Estimated by a model fitted to DFT

Formula, Functional, Remark, W_sep [J m-2]
Mo(110) on a KSnAs(10-10) substrate, ML-estimated r2SCAN+rVV10, this method failed a lab check: work of separation, 2.2
Li3Sb(111) on a Pr2O2Te(101) substrate, ML-estimated r2SCAN+rVV10, -, 0.9
P63/mcm Nb5N6(0001) on C2/m Nb2Se(100), ML-estimated r2SCAN+rVV10, -, 1.8
Fm-3m YH2(111) on Fm-3m TaC(100), ML-estimated r2SCAN+rVV10, -, 2